Estimated by a model fitted to DFT

m-hafnia, K_{i}–Ti_{Hf} center by ML-predicted HSE06 hybrid DFT (remark: shallow levels aren't counted) => (0/-) CTL above the VBM 4.93 eV
GaN (gallium(III) nitride), W_{Ga}–F_{N} center by ML-predicted HSE06 hybrid DFT (remark: shallow levels aren't counted) => (5+/4+) CTL above the VBM 0.34 eV
quartz (silicon dioxide) (P3_221), Zn_{Si}–C_{Si} center by surrogate HSE06 hybrid DFT (remark: shallow levels aren't counted) => (+/0) CTL above the VBM 0.81 eV
CaF2 (calcium fluoride) (Fm-3m), Si_{Ca}–Cd_{Ca} center by surrogate HSE06 hybrid DFT (remark: shallow levels aren't counted) => (3+/2+) CTL above the VBM 0.69 eV
GaSb (gallium antimonide), vanadium interstitial neighboring a missing antimony atom by ML-HSE06 hybrid DFT (remark: shallow levels aren't counted) => (2+/0) CTL above the VBM 0.03 eV
AlN (aluminum nitride), Mn_{Al}–Mn_{Al} center by ML-estimated HSE06 hybrid DFT (remark: shallow levels aren't counted) => (2+/+) CTL above the VBM 0.77 eV
beta-gallium(III) oxide (C2/m), F_{i}–Be_{Ga} center by ML-estimated HSE06 hybrid DFT (remark: shallow levels aren't counted) => (-/2-) CTL above the VBM 2.2 eV
ordered Hf0.5Zr0.5O2 (Pc), H_{i}–Ga_{O} center, alloy in an ordered configuration by surrogate HSE06 hybrid DFT (remark: shallow levels aren't counted) => (2-/3-) CTL above the VBM 4.53 eV
2H-tungsten disulphide (P6_3/mmc), Mn_{W}–C_{S} center by surrogate HSE06 hybrid DFT (remark: shallow levels aren't counted) => (0/-) CTL above the VBM 0.71 eV
zinc-blende GaP (F-43m), La on Ga's site next to interstitial Be by ML-HSE06 hybrid DFT (remark: shallow levels aren't counted) => (2+/0) CTL above the VBM 1.31 eV
cubic yttria, Cl_{i}–Cl_{i} center by estimated HSE06 hybrid DFT (remark: shallow levels aren't counted) => (0/2-) CTL above the VBM 3.08 eV
rutile germania, Ga_{Ge}–Ga_{Ge} center by ML-HSE06 hybrid DFT (remark: shallow levels aren't counted) => (-/2-) CTL above the VBM 0.9 eV
baddeleyite (zirconium dioxide), Zn_{Zr}–Sr_{Zr} center by ML-HSE06 hybrid DFT (remark: shallow levels aren't counted) => (2-/4-) CTL above the VBM 2.22 eV
h-boron nitride (P6_3/mmc), W_{B}–Sr_{B} center by ML-estimated HSE06 hybrid DFT (remark: shallow levels aren't counted) => (+/0) CTL above the VBM 2.57 eV
4H-SiC (P63mc), Be on Si's site next to interstitial Cu by ML-HSE06 hybrid DFT (remark: shallow levels aren't counted) => (0/-) CTL above the VBM 0.54 eV
InP (indium(III) phosphide), W_{In}–La_{In} center by ML-HSE06 hybrid DFT (remark: shallow levels aren't counted) => (3+/2+) CTL above the VBM 0.35 eV
zinc-blende Si0.5Ge0.5, Zn_{Ge}–Ga_{Ge} center, alloy in an ordered configuration by estimated HSE06 hybrid DFT (remark: shallow levels aren't counted) => (2-/3-) CTL above the VBM 0.41 eV
Si (silicon), N_{i}–Zn_{Si} center by ML-HSE06 hybrid DFT (remark: shallow levels aren't counted) => (0/-) CTL above the VBM 0.48 eV
A-lanthana, Sn_{La}–Si_{La} center by estimated HSE06 hybrid DFT (remark: shallow levels aren't counted) => (2+/0) CTL above the VBM 3.51 eV
α-Al2O3 (R-3c), interstitial Mn next to interstitial N by ML-predicted HSE06 hybrid DFT (remark: shallow levels aren't counted) => (5+/4+) CTL above the VBM 0.3 eV
2H-molybdenum disulphide (P6_3/mmc), Re_{Mo}–Li_{Mo} center by ML-estimated HSE06 hybrid DFT (remark: shallow levels aren't counted) => (-/2-) CTL above the VBM 0.66 eV
MgO (Fm-3m), La on Mg's site next to Sc on Mg's site by ML-predicted HSE06 hybrid DFT (remark: shallow levels aren't counted) => (+/0) CTL above the VBM 6.09 eV
ZnSe (zinc(II) selenide), F_{i}–Sn_{Zn} center by estimated HSE06 hybrid DFT (remark: shallow levels aren't counted) => (+/-) CTL above the VBM 1.97 eV
ceria (cerium dioxide) (Fm-3m), Mo_{Ce}–B_{Ce} center by surrogate HSE06 hybrid DFT (remark: shallow levels aren't counted) => (-/2-) CTL above the VBM 3.3 eV
GaAs (gallium(III) arsenide), N_{As}–Hf_{Ga} center by ML-predicted HSE06 hybrid DFT (remark: shallow levels aren't counted) => (+/0) CTL above the VBM 1.19 eV
B4 zinc oxide, interstitial C atom next to a B atom occupying a Zn lattice site by surrogate HSE06 hybrid DFT (remark: shallow levels aren't counted) => (3+/2+) CTL above the VBM 0.73 eV